Approximate values from a learned model for materials that may not exist (not calculations).

| Formula | Space group | Case | Theory | Remark | Result |
|---|---|---|---|---|---|
| amorphous Se$_{0.76}$S$_{0.09}$Te$_{0.08}$As$_{0.07}$ | - | - | ML-r2SCAN with HSE06's shift | a learned potential made the glass; this method failed a lab check | estimated Tauc gap 1.32 eV |
| Zr$_4$AuZnC$_2$(11-22) slab | P3 | - | ML-RPBE | - | ΔE_C (RPBE) 1.37 eV |
| amorphous Hf34Zr26La21Ti19 oxide | - | - | ML-r2SCAN with HSE06's shift | a learned potential made the glass; this method failed a lab check | estimated Tauc gap 4.54 eV |
| Sc$_8$Al$_7$Ag$_8$Sn | I4mm | - | ML-r2SCAN | - | estimated VBM–CBM gap 0.00 eV |
| CaBr$_2$·6H$_2$O | P321 | - | ML-r2SCAN+rVV10 | - | hole effective mass m$_h$* 2.43 m₀ |
| Li$_2$MgF$_4$ | Pbam | - | ML-r2SCAN+rVV10 | - | electron effective mass m* 0.64 m₀ |
| CdSe(110) [F-43m] on Cu$_3$VSe$_4$(100) [P-43m] | - | - | ML-r2SCAN+rVV10 with HSE06 band edges | - | valence band discontinuity ΔE$_v$ (positive if higher in the film) -0.51 eV |
| SrNdAlO$_4$(001) slab | P2$_1$/c | from the bulk band edges | ML-r2SCAN | 4f levels left out | IP 5.02 eV |
| AcCoN$_3$ | C2/m | - | ML-r2SCAN | - | hole effective mass m$_h$* 2.52 m₀ |
| Sn$_2$TiO$_6$(10-10) slab | P-62m | - | ML-r2SCAN | - | IP 7.70 eV |
| Ba2LaMn9 | P-42m | - | ML-r2SCAN | - | ρ(300 K) 141 uOhm cm |
| Sc$_4$SnO$_8$ | Ia-3 | temperature: 300 K | ML-r2SCAN | - | isotope-pure lattice thermal conductivity (LTC) 10.9 W/(m·K) |
| ordered GaTe$_{0.5}$S$_{0.5}$ | C2 | - | ML-r2SCAN+rVV10 | without LO-TO splitting | highest Γ-point phonon frequency 345 cm⁻¹ |
| LiCaH$_{10}$C$_{14}$N$_5$ | P-4m2 | neutral N-site vacancy (V$_\text{N}$), N-rich chemical potentials | ML-r2SCAN | - | E$_{form}$ 2.87 eV |
| Ru$_4$Re$_5$(301) slab | I4/mmm | - | ML-r2SCAN | - | meta-GGA (r2SCAN) adsorption energy for *C 1.07 eV |
| ZnCoSnF$_6$ | P312 | - | ML-r2SCAN+U | - | hole effective mass m$_h$* 1.72 m₀ |
| K$_4$Li$_3$Tl$_2$Ga$_3$F$_{18}$(12-32) slab | R-3m | - | ML-r2SCAN | - | E$_{surf}$ 0.44 J/m2 |
| Ca$_2$SnGeN$_4$ | Pc | - | ML-r2SCAN | - | bulk modulus K 116 GPa |
| MgMnTe$_2$ | I-42d | interchange of one Te atom and one Mg atom, charge: 0 | ML-r2SCAN+rVV10 | - | close anti-site pair energy 4.65 eV |
| HfPd$_{14}$Cu | P4/mmm | - | ML-r2SCAN | - | estimated VBM–CBM gap 0.00 eV |
| MgTi$_2$O$_5$(001) [Cmcm]/P(010) [Cmce] interface | - | - | ML-r2SCAN+rVV10 | this method failed a lab check | work of separation 0.37 J/m2 |
| CoInAlF6 | C2 | - | ML-r2SCAN+U and HSE06 | - | high-frequency relative permittivity 2.32 |
| Zr$_9$Nb$_3$Zn$_{12}$Ir$_2$W | P3m1 | - | ML-r2SCAN | - | ΔH$_f$ -0.36 eV/atom |
| CsTi$_3$Si$_2$O(PO$_4$)$_6$ | C2/c | - | ML-HSE06 | - | estimated VBM–CBM gap 1.10 eV |